Note: every value here is a machine-learned estimate of the named method's result; none was calculated or measured. Some random noise has been added.

The value we adopt for the surrogate r2SCAN work of separation (relaxed, with the impurity staying on whichever surface gives the lower energy) of a layer of Be(0001) on a substrate of rhombohedral MoB2-type MoB2(10-14) with 0.50 ML of Cl sandwiched between them (remark: not checked against measurements) is 0.7 J/m².
Note on a single Mo interstitial in the interfacial region of Hf3Si2/Si(001) (remark: an idealized interface): segregation energy per dopant atom with surrogate r2SCAN is -2.54 eV.
Next is the NiSi/Ge(110) interface with Be at a site normally held by Ge (remark: an idealized interface), where surrogate r2SCAN puts the dopant segregation energy at -0.8 eV.
Note that the surrogate r2SCAN solute segregation energy (energy with the dopant at its preferred interface site less that with it in the semiconductor) for Sn at a site normally held by Si located at the Si(111)/Mo3Ga boundary (remark: an idealized interface) is -0.3 eV.
The defect binding energy (pair and separate parts all uncharged, positive means bound) that surrogate HSE06 assigns to hafnon, HfSiO4 containing a single Mn interstitial and the Au interstitial as nearest neighbours is about 2.8 eV.
For a system consisting of Cu2O (Pn-3m) with Co at a site normally held by Cu sitting right next to a single Zn interstitial, the surrogate HSE06 binding energy (cost of moving the two defects far apart, all species neutral) is about 1.38 eV.
In surrogate HSE06, the defect binding energy (pair and separate parts all uncharged, positive means bound) associated with germanium with Cl occupying one Ge site sitting right next to one Ru atom in place of a host Ge atom is 1.6 eV.
The table lists the surrogate r2SCAN+rVV10 interfacial work of separation (both surfaces relaxed, impurity retained by the one that binds it more strongly) for HfO2(101) (tetragonal zirconia structure) covered first with 3.3e14 atoms/cm² of C and then with CuPd(110) (remark: this method failed a lab check: a work of adhesion's change between two substrates) as 0.9 J/m2.
[surrogate r2SCAN] The best-site segregation energy (interface minus semiconductor interior) for one Ni atom in an interstitial position at the CuSe2/Ge(111) interface (remark: an idealized interface) is -0.63 eV.
Surrogate HSE06 puts the attachment energy (one extra neutral interstitial joining a neutral cluster, positive if bound) for Ni at an interstitial site attached to the vacancy-dopant cluster Zn4V in Ge at 1.5 eV.
